Output of a DFT surrogate (not simulated directly):

Compound & Symmetry & Theory & Absorptive part ε$_{2}$ of the interband dielectric function averaged from 800 to 2500 nm \\
\hline
cubic intermetallic Y$_{16}$Mg$_{3}$ZnRh$_{4}$ & F-43m, no. 216 & ML-r2SCAN meta-GGA & 39 \\
tetragonal intermetallic Y$_{4}$CoMg$_{3}$ & P4/mmm, no. 123 & ML-r2SCAN meta-GGA & 28 \\
orthorhombic Zr$_{10}$Ta$_{2}$CrCu$_{6}$B$_{2}$ & Pmma, no. 51 & ML-r2SCAN meta-GGA & 44 \\
orthorhombic intermetallic ScZr$_{6}$Zn$_{5}$ & Immm, no. 71 & ML-r2SCAN meta-GGA & 34 \\
Ca2RhZn2 & Immm & ML-r2SCAN meta-GGA & 27 \\
hexagonal Zr$_{4}$Ti$_{6}$Ge$_{2}$Bi$_{3}$O$_{30}$ & P-62m, no. 189 & ML-r2SCAN meta-GGA & 0 \\
cubic Zn$_{18}$Si$_{4}$Ni$_{15}$W & F-43m, no. 216 & ML-r2SCAN meta-GGA & 42 \\
rhombohedral intermetallic MgHg$_{8}$Zn$_{2}$ & R-3, no. 148 & ML-r2SCAN meta-GGA & 60 \\
hexagonal NpZn$_{3}$P$_{3}$ (neptunium zinc phosphide) & P6$_{3}$/mmc, no. 194 & ML-r2SCAN meta-GGA & 5 \\
tetragonal intermetallic Sc$_{6}$MgIn & P4/mmm, no. 123 & ML-r2SCAN meta-GGA & 37 \\
HoSbSe & Pnma & ML-r2SCAN meta-GGA & 22 \\
tetragonal intermetallic Ti$_{2}$VFe$_{3}$Sn$_{4}$ & I422, no. 97 & ML-r2SCAN meta-GGA & 36 \\